Surrogate-model predictions

Task: estimate the ML-estimated r2SCAN+rVV10 result for ThO₂(110) with a W(110) overlayer (remark: this method failed a lab check: a work of adhesion's change between two substrates).
Answer: work of separation 1.51 J/m²